Learned estimates of DFT results (not simulated directly).

Compound  Symmetry  System  Functional  Phonon frequency below which 50% of the heat is carried [cm-1]
NiBi2PbO6  R3  evaluated at temperature T = 300 K  ML-r2SCAN+U  36.4
TaCeN3  Pnma  evaluated at temperature T = 300 K  ML-r²SCAN  80.7
Sr2GeAs2  Ibam  at 300 K  ML-r2SCAN+rVV10  43.4
InAl3Mg2O8  P-31m  evaluated at temperature T = 300 K  ML-r²SCAN  88.5
Zn3SrS4  Cc  evaluated at temperature T = 300 K  ML-r²SCAN  39.2
ReF2  I41/a  evaluated at temperature T = 300 K  ML-r²SCAN  39.5
Li2GaInTe4  I-4  at 300 K  ML-r2SCAN+rVV10  26.6
Li2FeInS4  I-42m  at 300 K  ML-r²SCAN  42.9
ordered Zn0.75Mg0.25Te  P-43m  evaluated at temperature T = 300 K  ML-r2SCAN+rVV10  30.7
PaGaO4  Pnc2  evaluated at temperature T = 300 K  ML-r²SCAN  58.1
LiPuF6  R-3  at 300 K  ML-r2SCAN+U  39.4
ZnP2S6  C2/c  evaluated at temperature T = 300 K  ML-r2SCAN+U  39.8
Y4N2S3  C2/m  evaluated at temperature T = 300 K  ML-r²SCAN  67.1
Ca3Fe2IrO9  P63mc  at 300 K  ML-r2SCAN+U  65.5
Ir2BaSb2O7  R32  evaluated at temperature T = 300 K  ML-r²SCAN  47.4
Ce6TeP6Se2  P212121  at 300 K  ML-r²SCAN  48.3
Ba10(SbO4)6S  P-3  at 300 K  ML-r²SCAN  36.2
Ba2Ga4PdC2S13  Pm  at 300 K  ML-r²SCAN  30.2
C20H22O4  C2  evaluated at temperature T = 300 K  ML-r2SCAN+U  47.1
AlCuSiSe4  I-4  evaluated at temperature T = 300 K  ML-r²SCAN  35.9
NaLaCl4  Pbcn  at 300 K  ML-r2SCAN+rVV10  32.3
ordered Sn0.5Ge0.5Se  Pm  evaluated at temperature T = 300 K  ML-r2SCAN+rVV10  46.3
Gd11Y3In10O36  Pbca  at 300 K  ML-r²SCAN  43.7
InWN3  Cmcm  at 300 K  ML-r²SCAN  70.9
Na9Y2UMn6Se18  C2/m  at 300 K  ML-r2SCAN+rVV10  38.9
ZnCuCsF6  Cm  evaluated at temperature T = 300 K  ML-r2SCAN+U  41.2
ZrPbO4  P3  evaluated at temperature T = 300 K  ML-r²SCAN  48.3
Ga2Sr5P6  Pbam  evaluated at temperature T = 300 K  ML-r²SCAN  49.5
Ga3Ru  P42/mnm  evaluated at temperature T = 300 K  ML-r²SCAN  49.4
FeMgLa2O6  P-1  evaluated at temperature T = 300 K  ML-r2SCAN+U  77.4
MgCuAs4O12  C2/c  evaluated at temperature T = 300 K  ML-r²SCAN  54.7
La2PtCoO6  R-3  at 300 K  ML-r2SCAN+U  62.6